{"compound": "LiSiB", "space_group": "F-43m", "system": "at 300 K", "method": "ML-r²SCAN", "isotopically pure κph [W m⁻¹ K⁻¹]": 40}
{"compound": "CaRbBiFeO6", "space_group": "Pc, #7", "system": "at a temperature of 300 K", "method": "ML-r2SCAN+U", "isotopically pure κph [W m⁻¹ K⁻¹]": 1.87}
{"compound": "Ta6Si4C2O27", "space_group": "R-3", "method": "ML-r²SCAN", "directionally averaged lattice thermal conductivity κl at 300 K for a monoisotopic composition (Peierls–Boltzmann equation, r2SCAN) [W m⁻¹ K⁻¹]": 2.95}
{"compound": "Sm4Ge3S12", "space_group": "R3c", "system": "at 300 K", "method": "ML-r²SCAN", "isotopically pure κph [W m⁻¹ K⁻¹]": 0.49}
{"compound": "LaOCl", "space_group": "P4/nmm, #129", "system": "at a temperature of 300 K", "method": "ML-r2SCAN+rVV10", "isotopically pure κph [W m⁻¹ K⁻¹]": 6.3}
{"compound": "AgCuSc2Se4", "space_group": "Pmmn, #59", "system": "at a temperature of 300 K", "method": "ML-r2SCAN+rVV10", "isotopically pure κph [W m⁻¹ K⁻¹]": 1.36}
{"compound": "Na6CeO5", "space_group": "Cmcm, #63", "system": "at a temperature of 300 K", "method": "ML-r²SCAN", "isotopically pure κph [W m⁻¹ K⁻¹]": 3.5}
{"compound": "Ba25Cd5Se18O12", "space_group": "C2/m", "system": "at 300 K", "method": "ML-r2SCAN+rVV10", "isotopically pure κph [W m⁻¹ K⁻¹]": 1.19}
{"compound": "CaBa2N2", "space_group": "R-3m", "method": "ML-r²SCAN", "directionally averaged lattice thermal conductivity κl at 300 K for a monoisotopic composition (Peierls–Boltzmann equation, r2SCAN) [W m⁻¹ K⁻¹]": 2.22}
{"compound": "BaGeSe2", "space_group": "P1, #1", "method": "ML-r2SCAN+rVV10", "directionally averaged lattice thermal conductivity κl at 300 K for a monoisotopic composition (Peierls–Boltzmann equation, r2SCAN) [W m⁻¹ K⁻¹]": 0.77}
{"compound": "LaLuGe2O8", "space_group": "P4/nmm, #129", "system": "temperature: 300", "method": "ML-r²SCAN", "directionally averaged lattice thermal conductivity κl at 300 K for a monoisotopic composition (Peierls–Boltzmann equation, r2SCAN) [W m⁻¹ K⁻¹]": 4.8}
{"compound": "CsZnBAs2O8", "space_group": "P-1, #2", "system": "at a temperature of 300 K", "method": "ML-r²SCAN", "isotopically pure κph [W m⁻¹ K⁻¹]": 1.13}